Machine-learning estimates, not calculations

[surrogate HSE06] monoclinic HfO2 (space group P21/c), Y_Hf-V_Hf complex (remark: shallow levels aren't counted): -3/-5 ionization level above the VBM = 2.42 eV